Estimates, from a fitted model

Columns: ML-estimated hardness [GPa]; ML-estimated melting temperature T_m [K]
NiSbRh (space group P4/nmm), 2.65, 1415
K3FeF6, 1.55, 1063
Zr4Co7Ge6, 10.4, 1823
Ti0.22Nb0.78C, 28.3, 3571
IrGe2 (space group I4/mcm), 7.2, 1387
Na2AgAs0.9P0.1, 1.52, 910
YbBe2Sb2, 4.69, 1456
RbNi, 0.86, 673
VB4, 31.0, 2438
TiZn0.03Be2.97, 9.7, 1810
Ho2HfMg2Sb2As4, 4.14, 1598
LaC4, 7.5, 2459
Ru3B2, 13.8, 1996
Ti0.3Hf0.7C, 28.0, 3714
HfSnS, 4.02, 1741
Te4Cl3, 0.78, 525
Ge0.62Si0.38O2, 9.2, 1420
Zr2MgC, 4.61, 1895
Nd2S2.85Se0.15, 3.43, 1953
Nb0.99Fe2.01, 15.7, 1927
TaSi1.88Ga0.12, 13.4, 2091
OsC, 20.0, 2383
MnNb2, 7.2, 1955
NdBr3O6, 2.60, 754
Ta0.92Re0.08, 3.51, 2928
VMnFeCoNi, 2.44, 1405
GaNi2, 4.84, 1286
NdAuBi, 2.46, 1500
DyNb5Mo3, 3.92, 2121
Au23Ni50, 2.28, 1420
LiS3SrTm, 2.72, 1801
TmFeB2, 16.6, 2032